Machine-learning estimates, not calculations

| formula | symmetry | system | functional | remark | result |
|---|---|---|---|---|---|
| α-quartz SiO2 | - | complex of N occupying one O site and the Ga_O substitutional defect at nearest-neighbour separation | surrogate HSE06 | shallow levels aren't counted | +1/0 charge-state transition energy above the VBM 3.37 eV |
| molybdenite (MoS2) | P63/mmc | Re_Mo-Ta_Mo pair | estimated HSE06 | shallow levels aren't counted | thermodynamic 0/-1 level above the valence band 1.42 eV |
| garnet Y3Al5O12 | - | As_O bound to a nearest-neighbour O vacancy [+1] | ML-predicted r2SCAN | - | long-range migration barrier 2.38 eV |
| β-Ga2O3 | - | Ni on Ga's site next to a vacancy of Ga | ML-predicted HSE06 | shallow levels aren't counted | distance of the -1/-2 level below the conduction band 2.19 eV |
| diamond (C) | - | extra, interstitial Co atom beside N at a C site | ML-estimated HSE06 | - | binding energy (positive if they attract) (N_C(0) + Co_i(+1) → N_C–Co_i(+1)) 1.16 eV |
| 4H-SiC | P63mc | complex of arsenic on the silicon site and a Mo_Si substitution | ML-estimated HSE06 | - | binding energy of the pair in charge state +1 0.08 eV |
| rock-salt MgO | - | Cl atom at an interstitial site beside a V_Mg vacancy | surrogate HSE06 | - | binding energy (positive if they attract) (v_Mg(-1) + Cl_i(+1) → v_Mg–Cl_i(0)) 2.79 eV |
| rutile TiO2 | - | Fe interstitial adjacent to the Mg_Ti substitutional defect | ML-predicted HSE06 | shallow levels aren't counted | +1/0 thermodynamic level (from VBM) 1.31 eV |
| β-Si3N4 | - | Al atom occupying a Si site paired with Ga in place of one N atom | ML-predicted HSE06 | shallow levels aren't counted | transition level above valence band (-2/-3) 5.19 eV |
| wurtzite AlN | - | N-on-Al substitution next to an interstitial N atom | ML-estimated HSE06 | - | binding energy (positive if they attract) (between neutral defects) 3.72 eV |
| wurtzite GaN | - | P on N's site next to interstitial K | ML-estimated HSE06 | - | binding energy (positive if they attract) (P_N(0) + K_i(+1) → P_N–K_i(+1)) 0.18 eV |
| HfSiO4 | I41/amd | interstitial Mo atom carrying total charge +1, zircon-type | ML-HSE06 | - | diffusion barrier 0.83 eV |
| HfZrO4 | Pc | B_Hf-Fe_Hf complex, an ordered alloy | surrogate HSE06 | shallow levels aren't counted | ε(-4/-5) above the valence band maximum 5.48 eV |
| zinc-blende GaAs | F-43m | complex of substitutional Ge on the Ga sublattice and Mo substituting for Ga | estimated HSE06 | - | binding energy for E_F pinned at the valence band's top -0.5 eV |
| quartz-type GeO2 | - | Se on the O sublattice and a single F atom replacing O side by side | ML-estimated HSE06 | shallow levels aren't counted | transition level for +2/+1 relative to the VBM 0.82 eV |
| InP | - | P vacancy neighboring vanadium in an interstitial position | ML-predicted HSE06 | - | binding energy (positive if they attract) (v_P(0) + vanadium_i(+1) → v_P–vanadium_i(+1)) 1.64 eV |
| monoclinic HfO2 | P21/c | Li substituting for Hf next to an extra, interstitial Fe atom | ML-estimated HSE06 | - | binding energy in the neutral charge state 7.08 eV |
| bixbyite In2O3 | Ia-3 | one Mn atom in an interstitial position next to a vacancy on the In sublattice | ML-HSE06 | - | fixed-charge binding energy (q = +3) 2.97 eV |
| hexagonal La2O3 | - | F on the O sublattice immediately neighbouring Mo substituting for La | ML-estimated HSE06 | shallow levels aren't counted | +2/+1 level relative to the VBM 3.74 eV |
| diamond cubic Si | Fd-3m | interstitial carbon next to a sodium atom at an interstitial site | ML-predicted HSE06 | - | binding energy of the neutral pair 1.2 eV |
| 2H-WSe2 | P63/mmc | 1NN complex of the La_W substitutional defect with an interstitial F atom | estimated HSE06 | - | reaction energy gain for La_W(-2) + F_i(-1) → La_W–F_i(-3) -0.23 eV |
| BN | F-43m | W_B-V_N pair | surrogate HSE06 | - | energy lowering upon pairing, W_B(+2) + v_N(+1) → W_B–v_N(+3) 0.87 eV |
| α-Al2O3 | - | chlorine atom occupying an oxygen site paired with an extra, interstitial beryllium atom | ML-estimated HSE06 | shallow levels aren't counted | energy of the +3/+1 transition above the valence band top 5.42 eV |
| ZrSiO4 | I41/amd | Sn_Zr substitutional defect next to substitutional Sb on the Zr site | ML-HSE06 | - | binding energy (positive if they attract) (between neutral defects) 0 eV |